* Ba<sub>0.5</sub>Pb<sub>0.5</sub>HfO<sub>3</sub>/KNbO<sub>3</sub> heterojunction, (001) orientation, at the in-plane lattice constant of Ca<sub>0.5</sub>Pb<sub>0.5</sub>HfO<sub>3</sub>: an ML model of a dielectric-dependent hybrid + SOC (remark: this method failed a lab check) electron barrier from the first layer into the second layer -1.73 eV